Estimates for ideal, clean interfaces

{"compound": "tetragonal TiAl(001) covered by L12 Ni3Si(100)", "method": "estimated r2SCAN+rVV10", "separation work [J/m2]": 5.56}
{"compound": "Cmcm NiB(110) on Pm-3m NbRh3(100)", "method": "estimated r2SCAN+rVV10", "separation work [J/m2]": 4.29}
{"compound": "PbFCl-type NdSF(001) covered by half-Heusler LiZnP(110)", "method": "estimated r2SCAN+rVV10", "separation work [J/m2]": 0.85}
{"compound": "Pm-3m BaMoO3(111) on R-3 CaPdF6(01-12)", "method": "estimated r2SCAN+rVV10", "remark": "this method failed a lab check: work of separation", "separation work [J/m2]": 4.73}
{"compound": "rhombohedral ZnTiO3(10-14) covered by α-Zn2SiO4(11-20)", "method": "estimated r2SCAN+rVV10", "separation work [J/m2]": 1.45}
{"compound": "L-Mg2NF(001) covered by tetragonal Ti5Si4(001)", "method": "estimated r2SCAN+rVV10", "remark": "this method failed a lab check: work of separation", "separation work [J/m2]": 1.63}
{"compound": "orthorhombic BaPdS2(010) covered by hexagonal Ti(10-10)", "method": "estimated r2SCAN+rVV10", "remark": "this method failed a lab check: work of separation", "separation work [J/m2]": 2.79}
{"compound": "P-3m1 PtTe2(0001) on Fd-3m LaRu2(111)", "method": "estimated r2SCAN+rVV10", "separation work [J/m2]": 1.78}
{"compound": "hexagonal InN(0001)B covered by cubic PtAl(111)", "method": "estimated r2SCAN+rVV10", "remark": "this method failed a lab check: work of separation", "separation work [J/m2]": 3.61}
{"compound": "Pm-3m RuAl(100) on Fm-3m BaS(100)", "method": "estimated r2SCAN+rVV10", "remark": "this method failed a lab check: work of separation", "separation work [J/m2]": 1.81}
{"compound": "cubic Rb2O(111) covered by orthorhombic RuAs2(001)", "method": "estimated r2SCAN+rVV10", "separation work [J/m2]": 0.53}
{"compound": "cubic HoTe(100) covered by FeB-type ZrGe(010)", "method": "estimated r2SCAN+rVV10", "separation work [J/m2]": 1.54}
{"compound": "1T-PdTe2(0001) covered by cubic CoSi2(111)", "method": "estimated r2SCAN+rVV10", "separation work [J/m2]": 1.03}
{"compound": "cubic MgPd(110) covered by cubic TbHg(111)", "method": "estimated r2SCAN+rVV10", "separation work [J/m2]": 2.07}
{"compound": "I-42m Cu2ZnGeSe4(001) on Fm-3m AgBr(100)", "method": "estimated r2SCAN+rVV10", "separation work [J/m2]": 0.59}
{"compound": "orthorhombic LaRh(001) covered by hexagonal Zr(10-10)", "method": "estimated r2SCAN+rVV10", "separation work [J/m2]": 2.78}